Machine-learning estimates (not first-principles results).

formula & space group & functional & elastic constant (C12) [GPa] \\
\hline
SrPdF$_5$ & P$\bar{1}$, triclinic & ML-r²SCAN & 27 \\
Gd9Zr12Al2RhO8 & R-3m & ML-r²SCAN & 75 \\